crystal  functional  remark  result
β-Ga2O3/β-(AlxGa1−x)2O3 (x = 0.625) heterostructure on β-In0.25Ga1.75O3(010)  an ML model of a dielectric-dependent hybrid+SOC  this method failed a lab check  valence band offset of β-Ga2O3 with respect to β-Al1.25Ga0.75O3 0.08 eV
KTaxNb1−xO3 (x = 0.25)/PbHfxTi1−xO3 (x = 0.25) heterostructure on SrSn0.5Ti0.5O3(001)  an ML model of a dielectric-dependent hybrid+SOC  this method failed a lab check  valence band offset of KTa0.25Nb0.75O3 with respect to PbHf0.25Ti0.75O3 -0.95 eV
PbTiO3/Ba0.5Ca0.5TiO3 on La0.5Bi0.5Al0.5Sc0.5O3(001)  an ML model of a dielectric-dependent hybrid+SOC  this method failed a lab check  valence band offset of PbTiO3 with respect to Ba0.5Ca0.5TiO3 1.10 eV
β-Al0.25In0.25Ga1.5O3/β-Al0.75In0.5Ga0.75O3 on β-Al1.5Ga0.5O3(010)  an ML model of a dielectric-dependent hybrid+SOC  this method failed a lab check  valence band offset of β-Al0.25In0.25Ga1.5O3 with respect to β-Al0.75In0.5Ga0.75O3 -0.05 eV
β-Al1.25Ga0.75O3/β-Al0.75Ga1.25O3 on β-AlIn0.25Ga0.75O3(001)  an ML model of a dielectric-dependent hybrid+SOC  this method failed a lab check  valence band offset of β-Al1.25Ga0.75O3 with respect to β-Al0.75Ga1.25O3 -0.14 eV
LaScO3/BaxSr1−xTiO3 (x = 0.5) heterostructure on LaGa0.75Sc0.25O3(001)  an ML model of a dielectric-dependent hybrid+SOC  this method failed a lab check  valence band offset of LaScO3 with respect to Ba0.5Sr0.5TiO3 -0.24 eV
Ba0.5Ca0.5HfO3/BiLuO3 on KTaO3(001)  an ML model of a dielectric-dependent hybrid+SOC  this method failed a lab check  valence band offset of Ba0.5Ca0.5HfO3 with respect to BiLuO3 -1.51 eV
SrZrO3/LaxY1−xScO3 (x = 0.5) heterostructure on LaIn0.25Y0.75O3(001)  an ML model of a dielectric-dependent hybrid+SOC  this method failed a lab check  valence band offset of SrZrO3 with respect to La0.5Y0.5ScO3 -0.52 eV
KTaO3/KTaxNb1−xO3 (x = 0.25) heterostructure on PbHfO3(001)  an ML model of a dielectric-dependent hybrid+SOC  this method failed a lab check  valence band offset of KTaO3 with respect to KTa0.25Nb0.75O3 -0.11 eV
PbZrxTi1−xO3 (x = 0.25)/SrTixGe1−xO3 (x = 0.75) heterostructure on NaNbO3(001)  an ML model of a dielectric-dependent hybrid+SOC  this method failed a lab check  valence band offset of PbZr0.25Ti0.75O3 with respect to SrTi0.75Ge0.25O3 1.05 eV
β-AlIn0.25Ga0.75O3/β-AlIn0.5Ga0.5O3 on β-Ga2O3(001)  an ML model of a dielectric-dependent hybrid+SOC  this method failed a lab check  valence band offset of β-AlIn0.25Ga0.75O3 with respect to β-AlIn0.5Ga0.5O3 -0.19 eV
β-AlInxGa1−xO3 (x = 0.25)/β-Al0.75In0.5Ga0.75O3 heterostructure on β-Ga2O3(−201)  an ML model of a dielectric-dependent hybrid+SOC  this method failed a lab check  valence band offset of β-AlIn0.25Ga0.75O3 with respect to β-Al0.75In0.5Ga0.75O3 -0.37 eV